## orthorhombic V₃MnC (Pnma, orthorhombic)
ML-r2SCAN results
reflectance (550 nm): 55 %

## orthorhombic RhPdMnS₄ (Imma, orthorhombic)
ML-r2SCAN results
mean sound speed: 2.4 km/s

## Al3VFe2SiNiO12 (P2/c)
ML-r2SCAN+U results
vibrational free energy (1000 K): -144 meV/atom

## monoclinic Cr₅GaSe₈ (C2/m, monoclinic)
ML-r2SCAN+rVV10 results
isochoric specific heat at 298 K: 0.34 J/(g K)

## Ba4Al6O12Te (I-43m)
ML-r2SCAN results
estimated least direct gap: 3.2 eV

## RbRhTe2 (P63/mmc)
ML-r2SCAN+rVV10 results
hole density of states mass: 3.8 m_e

## tetragonal Mg₃Pt₂Pd (P4/mmm, tetragonal)
ML-r2SCAN results
interband ε2 (5 eV): 4.8

## monoclinic UZrSiSbP₃ (Cc, monoclinic)
ML-r2SCAN results
bulk over shear modulus: 1.5

## cubic Ga₄Ca₃Ba₇Se₁₆ (Pm-3m, cubic), at 300 K
ML-r2SCAN+rVV10 results
median speed (heat carriers): 1.7 km/s

## cubic MgRb₆Br₈ (Fm-3m, cubic)
ML-r2SCAN+rVV10 shifted to the HSE06 gap results
onset of direct absorption at 1 per μm: 5.2 eV

## Zr3Ir2Ga7 (Cmmm)
ML-r2SCAN results
lowest plasmon: 16 eV

## Sr3YCrO6 (P1)
ML-r2SCAN+U+rVV10 results
lead of parallel spins over the best other order: -3 meV per magnetic atom